Neural-network predictions for known or invented materials (not first-principles results):

Calculations on Ge on In's site in ZrAuIn (F-43m) (in the growth that favours it most) with ML-r2SCAN with HSE06 band edges (remark: further charges may be stable) yield a midgap formation energy of 0.25 eV.

Calculations on the In0.8125Al0.1875As0.4375P0.5625/Al0.25Ga0.75As0.625Sb0.375 heterojunction on In0.3125Ga0.6875As(001) with ML-HSE06 + spin-orbit coupling (remark: this method failed a lab check) yield a conduction band offset E_c(Al0.25Ga0.75As0.625Sb0.375) − E_c(In0.8125Al0.1875As0.4375P0.5625) of 0.33 eV.

Calculations on interstitial H in Ag2CdSnTe4 (I-42m) with an ML model of the study of a defect (r2SCAN, against HSE06's band edges) (remark: further charges may be stable) yield a formation energy of the defect with the Fermi level at mid-gap, under growth conditions that favour it of 1.45 eV.

With ML-r²SCAN, we obtain for the (014) facet of CrHS2 (#62) a surface energy σ of 0.55 J m⁻².

With ML-r²SCAN, we obtain for CaB2O4 (Cc) a conduction-band effective mass of 0.89 m₀.

With ML-r2SCAN with HSE06 band edges, we obtain for a Cr atom occupying a Zn lattice site in AsPSiZn (#24) (remark: further charges may be stable) a donor level (1+/0) above E_v of 0.48 eV.

Calculations on Ca3Cl16InNa3Sn3 (#15) with ML-HSE yield a predicted energy band gap of 4.01 eV.

With ML-r2SCAN+rVV10, we obtain for Cl6LiPtRb (#149) a conduction-band effective mass of 7.3 m₀.

Calculations on Na4O5W (#15) with ML-r²SCAN yield an enthalpy of formation of -2.16 eV atom⁻¹.

With ML-r²SCAN, we obtain for HfLa4S10Th (#9) a total (electronic + ionic) dielectric constant of 21.2.

With ML-r²SCAN, we obtain for a single Pd ↔ Si site swap in BaPdSi (#198) (charge: 0) an E_f (close antisite pair) of 1.54 eV.

With ML-r2SCAN with hybrid band edges, we obtain for an a-Al0.7Ga0.3O1.5/GaSb gate stack (remark: a learned potential made the glass; this method failed a lab check) an electron tunneling barrier of 1.38 eV.